crystal & symmetry & system & theory & remark & result \\
\hline
Sr2CaAgMo2N3 & P4/mmm & - & ML-r2SCAN+rVV10 & - & least unscreened plasma energy over polarisations 1.5 eV \\
ScFe$_{6}$Ga$_{2}$Sn$_{4}$ & P6/mmm & - & ML-r2SCAN meta-GGA & - & lead of parallel spins over the best other order -18 meV per magnetic atom \\
C24H20Br2O4 & P-1 & - & ML-r2SCAN+rVV10 shifted to the HSE06 gap & - & direct absorption at 589 nm 0 per μm \\
Sr5Ru3O12 & I-42d & - & ML-r2SCAN meta-GGA & - & isochoric specific heat at 298 K 0.43 J/(g K) \\
LaMg$_{2}$ScO$_{5}$ & Cmc2$_{1}$ & - & ML-r2SCAN shifted to the HSE06 gap & - & refractive index at 589 nm (along c) 2.0 \\
Ge$_{7}$Si$_{25}$ & P1 & Sb incorporated on the Ge sublattice & ML-HSE06 hybrid DFT & further charges may be stable & transition level below conduction band (0/-1) 0.0 eV \\
Ca$_{2}$Pd$_{2}$IrGa & Ibam & - & ML-r2SCAN meta-GGA & - & interband ε2 (1 eV) 30 \\
C9H8BrIOS & P21 & - & ML-r2SCAN+SOC & - & conduction spin splitting coefficient α 0.088 eV Å \\